Surrogate-model predictions

La(001) on BeAl2O4(100) (olivine structure) / ML-r²SCAN+rVV10 (remark: this method failed a lab check: a work of adhesion's change between two substrates) / ideal work of separation (W_sep): 2.1 J m⁻²
CsCl-type LiTl(110)/tetragonal GeO₂(110) junction / ML-r²SCAN+rVV10 (remark: this method failed a lab check: work of separation) / separation work: 1.6 J m⁻²
P6/mmm BaAg5(11-21) on Cmcm InPO4(011) / ML-r²SCAN+rVV10 (remark: this method failed a lab check: work of separation) / separation work: 1.5 J m⁻²
orthorhombic CaTiO₃(010)/trigonal SrSb₂O₆(101̄2) junction / ML-r²SCAN+rVV10 / separation work: 1.4 J m⁻²